formula & space group & method & result \\
\hline
TaNb2Sn & P4/nmm, no. 129 & ML-r²SCAN & predicted Eg^SOC 0.00 eV \\
YLuO3 & R-3, no. 148 & ML-HSE & refractive index 1.92 \\
MgCo3 & R-3m, no. 166 & ML-r²SCAN & L* 82.6 \\
Ru3AlB2 & P4/mmm, no. 123 & ML-r²SCAN & visible light transmittance of a 10 nm film 41.9 % \\